Estimated by a model fitted to DFT

When a complex of the Mg_In substitutional defect and one Li atom in an interstitial position at nearest-neighbour separation in CuAu-I ordered InGaAs2 (space group P-4m2) (an ordered alloy) is calculated with ML-predicted HSE06, the pair binding energy (Mg_In(-1) + Li_i(+1) → Mg_In–Li_i(0)) is 0.31 eV.

We ran ML-predicted HSE06 on a N interstitial beside Hf on the Ca site in α-CaF2 and found that its complex binding energy, Hf_Ca(+2) + N_i(0) → Hf_Ca–N_i(+2) is 0.34 eV.

We ran ML-estimated HSE06 on one S atom in place of a host Si atom adjacent to the F_i defect in zinc-blende SiGe (an ordered alloy) and found that its energy released by the reaction S_Si(+2) + F_i(-1) → S_Si–F_i(+1) is 0.98 eV.

When Fe on Ga's site next to interstitial N in ZB GaAs is calculated with estimated HSE06, the binding energy associated with Fe_Ga(-1) + N_i(0) → Fe_Ga–N_i(-1) is 0.48 eV.

When the La-on-Zn substitution next to the N-on-O substitution in wurtzite ZnO is calculated with estimated HSE06, the binding energy, neutral complex from neutral partners is 1.78 eV.

We ran estimated HSE06 on Al on B's site next to Fe on B's site in h-BN (space group P63/mmc) and found that its binding energy (positive if they attract) (between neutral defects) is 0.22 eV.

We ran ML-estimated HSE06 on Fe on Ga's site next to P on Ga's site in β-Ga2O3 (space group C2/m) and found that its pair binding energy at total charge -1 is 0.2 eV.

When Al on In's site next to Sn on Ga's site in crystalline InGaZnO4, with Ga and Zn ordered in rows is calculated with estimated HSE06, the binding energy with pair and constituents neutral is 0.05 eV.

We ran ML-HSE06 on Cu on Ti's site next to Ge on Ti's site in rutile TiO2 (space group P42/mnm) and found that its binding energy (positive if they attract) (between neutral defects) is 0.11 eV.

When an extra, interstitial manganese atom beside a V_P vacancy in zinc-blende GaP is calculated with ML-predicted HSE06, the neutral complex dissociation energy is 2.45 eV.

We ran ML-HSE06 on the Ti-on-Al substitution next to substitutional Li on the Al site in corundum (Al2O3) and found that its pair binding energy (Li_Al(0) + Ti_Al(+1) → Li_Al–Ti_Al(+1)) is 0.5 eV.

When K on the Ge site beside substitutional Al on the Ge sublattice in rutile GeO2 (space group P42/mnm) is calculated with ML-HSE06, the binding energy (Fermi level at mid-gap) is -0.24 eV.

When Sr occupying one Hf site next to Mn substituting for Hf in monoclinic HfO2 is calculated with ML-predicted HSE06, the binding energy (attraction positive) for Mn_Hf(0) + Sr_Hf(0) → Mn_Hf–Sr_Hf(0) is 1.06 eV.

We ran ML-predicted HSE06 on a nearest-neighbor pair of a H_i interstitial and P at a C site in C (space group Fd-3m) and found that its energy released by the reaction P_C(+1) + H_i(+1) → P_C–H_i(+2) is -1.22 eV.

When the S_O substitutional defect and an interstitial O atom side by side in hexagonal La2O3 is calculated with ML-estimated HSE06, the binding energy (positive if they attract) (Fermi level at mid-gap) is 0.63 eV.

When a complex of Y at a Ce site and an extra, interstitial Fe atom in ceria (CeO2) is calculated with estimated HSE06, the binding energy (positive if they attract) (between neutral defects) is 2.92 eV.

When an extra, interstitial Co atom beside a vacancy on the O site in cubic Y2O3 is calculated with estimated HSE06, the binding energy (attraction positive) for v_O(+2) + Co_i(+1) → v_O–Co_i(+3) is -0.21 eV.

When the Li interstitial next to an extra Li atom between lattice sites in silicon is calculated with surrogate HSE06, the binding energy for E_F pinned at mid-gap is -0.39 eV.

When oxygen on the phosphorus site next to a tellurium atom occupying a phosphorus site in cubic InP (space group F-43m) is calculated with ML-estimated HSE06, the binding energy (positive if they attract) (between neutral defects) is 0.43 eV.

When interstitial Na adjacent to one O atom in place of a host Se atom in 2H-WSe2 (space group P63/mmc) is calculated with surrogate HSE06, the binding energy for E_F pinned at mid-gap is 0.03 eV.

We ran ML-estimated HSE06 on a complex of B substituting for Ga and a Ta atom occupying a Ga site in wurtzite GaN and found that its charge-neutral pair binding energy is 0.34 eV.

We ran ML-predicted HSE06 on the La-on-Si substitution and substitutional La on the Si site side by side in beta-Si3N4 (space group P63/m) and found that its charge-neutral pair binding energy is 0.8 eV.

We ran estimated HSE06 on substitutional Br on the O site adjacent to substitutional Br on the O site in bixbyite Sc2O3 and found that its binding energy of the +4 complex is -0.01 eV.

We ran estimated HSE06 on In substituting for Ge as a nearest neighbour of an interstitial Mn atom in diamond-cubic Ge and found that its binding energy (positive if they attract) (In_Ge(-1) + Mn_i(+2) → In_Ge–Mn_i(+1)) is 0.83 eV.